{"formula": "amorphous Si0.61Mg0.39OxNy (N/(N+O) = 0.19)", "xc": "ML-r²SCAN", "remark": "a learned potential made the glass", "static dielectric constant": 7.3}
{"formula": "AcOBr(001) (P4/nmm) on a Sb2Te3(0001) (R-3m) substrate", "xc": "ML-r2SCAN+rVV10 with HSE06 band edges", "valence offset (film less substrate) [eV]": -2.7}
{"formula": "single-layer ZrS2 supported on ZrTe2", "xc": "ML-r2SCAN+rVV10", "unrelaxed work of separation [J/m²]": 0.2}
{"formula": "amorphous B21Co21Fe58", "xc": "ML-r²SCAN", "remark": "a learned potential made the glass", "formation energy [eV/atom]": 0.0}
{"formula": "ZnGaAlGeAs4", "sg": "P1", "case": "(1-11) surface", "xc": "ML-r²SCAN", "surface energy [J/m2]": 0.8}
{"formula": "Ge", "sg": "P63/mmc", "case": "Fe on Ge's site, in the growth that favours it most", "xc": "ML-r2SCAN with HSE06 band edges", "remark": "further charges may be stable", "formation energy with Fermi level in mid gap [eV]": 1.9}
{"formula": "rhombohedral MoZn", "sg": "R-3m, #166", "case": "(11-20) slab", "xc": "ML-r²SCAN", "work function [eV]": 4.6}
{"formula": "amorphous SiO2-La2O3-TiO2 (17.6 mol% La2O3 and 8.2 mol% TiO2, balance SiO2)", "xc": "an ML model of a learned potential", "density [g/cm³]": 3.6}